According to ML-r²SCAN, quasi-harmonic to first order, La4Si3Ge2Se (R3m, No. 160) has an αV/3 at 300 K (r2SCAN) of 11.7 ×10⁻⁶ K⁻¹.
According to ML-r²SCAN+rVV10, Ca2YHfBi4 (P2/m, No. 10) has an estimated band-gap energy of 0.00 eV.
According to ML-r²SCAN, K3Nd3As2P2S16 (P-62m, No. 189) has an ε(0) of 9.2.
According to ML-r²SCAN, neutral V_{Ta} in Ta3Zn2 (P4/mbm, No. 127) (Ta-rich growth conditions) has a formation energy E_f of 2.94 eV.
At the ML model of the study of a defect (r²SCAN+rVV10, against HSE06's band edges) level, Co on Au's site in Sr2AuP (P21/m) (remark: further charges may be stable) shows a defect formation energy (DFE) with EF at the center of the band gap, under defect-favoring growth conditions of 1.50 eV.
According to ML-HSE06, the (001) surface of tin(IV) sulfide (P21/c, No. 14) (from the bulk band edges) has an ionisation energy of 7.23 eV.
At the ML-r²SCAN+rVV10 level, a-SiO2-Al2O3-Li2O (molar ratio 81:16.1:3) (remark: a learned potential made the glass) shows a density ρ of 2.36 g/cm3.
At the ML-DD-RSH-CAM level, C_{N} in BaMgP3O2N5 (P21/c, No. 14) (remark: further charges may be stable) shows a (0/-) charge transition level above the VBM of 2.94 eV.
At the ML-r²SCAN level, the (21-31) surface of Ba3Ni7Al2 (R-3m, No. 166) shows a work function Φ of 2.40 eV.
At the ML-r²SCAN level, Nb3Ga2/InAlP2 (110) shows a specific interface energy γi of 0.73 J m⁻².
At the ML-r²SCAN+rVV10 with HSE06 band edges level, the TiN (100) (Fm-3m)/Y6WO12 (10-11) (R-3) interface (remark: this method failed a lab check) shows an electron injection barrier of 0.43 eV.
At the ML-r²SCAN level, ZnCd4Te5 (I-4m2, No. 119) shows a compression modulus of 41.7 GPa.
At the ML-r²SCAN level, Ca6Nd3Y3Al4O21 (Ibca) (at 300 K) shows a κL (isotopically pure) of 2.08 W/(m·K).
At the ML-r²SCAN+rVV10 level, the 1T-TaS2/1L-MoSi2N4 junction shows a Wad (unrelaxed) of 0.31 J m⁻².
According to ML-r²SCAN+rVV10 with HSE06 band edges, the Cu3Au (110) (Pm-3m)/In2S3 (001) (I41/amd) interface (remark: this method failed a lab check) has an electron injection barrier of -0.05 eV.
At the ML-r²SCAN level, Ta6FeZn (Pm-3, No. 200) shows an estimated band-gap energy of 0.00 eV.
According to ML-r²SCAN+rVV10, Rb2LiInP2 (C2/m, No. 12) has an effective mass of holes of 1.20 m0.
At the ML-r²SCAN level, neutral V_{Nb} in niobium indium carbide (P63/mmc, No. 194) (Nb-rich growth conditions) shows a formation energy E_f of 2.87 eV.
According to ML-r²SCAN, iodyl disulfate (Pna21, No. 33) has a high-frequency dielectric constant ε∞ (r2SCAN) of 3.55.
According to an ML model of the study of adsorption in HSE06 (starting from r²SCAN's structures), the (310) surface of Sr3Mg2In4 (C2/m) has an Ead of H using HSE06 of -0.47 eV.
According to ML-r²SCAN, the (110) surface of RuRh (Pm-3m) has a r²SCAN ΔE_ads(N) of -0.94 eV.
According to ML-r²SCAN+rVV10, from the Fermi surface, Sr6Ca2YO9 (R32) has an average unscreened plasma frequency of 2.51 eV.
According to ML-r²SCAN+U, ScCrV2O6 (P1, No. 1) has an effective mass of holes of 8.3 m0.
At the ML-HSE06 level, MnPtTiO6 (P-31c, No. 163) shows an estimated band-gap energy of 1.98 eV.